Estimates, from a fitted model

Columns: ML-estimated volume per atom [Å³]; ML-estimated enthalpy of formation [eV/atom]; ML-estimated bulk modulus [GPa]; ML-estimated characteristic Debye temperature [kelvin]
Eu₄Si₃O₉F₆ = 12.6, -3.6, 120, 410
BNi₂O₅Pr = 10.6, -2.4, 150, 480
orthorhombic SrK₂C₆SO₄ (Pbcm) = 15.7, -1.1, 33, 290
EuCoB₅O₁₀ = 9.1, -2.7, 170, 670
AlCoC2N3F5 = 13.1, -1.6, 32, 370
La₄Bi₄Au₂O₁₅ = 15.9, -2.1, 100, 280
Zn0.05Mg0.95F2 = 10.8, -3.8, 100, 610
K₄MgCl₆ = 28, -2.3, 20, 240
MgBrO4 = 13.8, -0.9, 37, 370
Na2CuSi2O6 = 12.6, -2.5, 66, 460
Sr2Bi2O2S3 = 23, -1.7, 47, 220
EuSe₃BO₁₂ = 14.0, -1.5, 42, 310
Ti₆MnH₄Br₂N₂ = 11.9, -1.0, 110, 450
Hg6P4H6C3 = 17.4, 0.21, 22, 150
monoclinic HgH₉PtC₆N₆ (P2₁/c) = 11.7, 0.11, 13, 200
CaIn₄Ti = 23, -0.36, 61, 240
monoclinic Ce₂B₅Os₃ (C2) = 13.2, -0.58, 210, 360
monoclinic NaCd₂V₃Cu₂O₁₂ (C2/c) = 12.6, -1.9, 90, 400
Pr₀.₅Gd₁.₅CrFeO₆ = 11.8, -3.0, 180, 480
H₂Co₂Al₁₂O₂₁ = 9.1, -3.0, 200, 820
Br₂Fe₂O₄Ca₃ = 16.4, -2.4, 59, 330
Hf2ZnCr4H10N2 = 8.1, -0.36, 110, 460
SbNb2C6Br7O6 (P21/c) = 23, -0.9, 10, 160
RbAl₃P₂S₁₀ = 24, -1.0, 21, 260